Surrogate-model predictions

Pm-3m Sc3InN(111) on Pmmn Cu3Sn(100)
functional: ML-predicted r2SCAN+rVV10
W_sep: 2.61 J m-2